Machine-learning estimates, not calculations

- wurtzite AlN, complex of indium on the aluminum site and substitutional zirconium on the aluminum sublattice: ML-estimated HSE06 energy released by the reaction In_Al(0) + Zr_Al(+1) → In_Al–Zr_Al(+1) -0.03 eV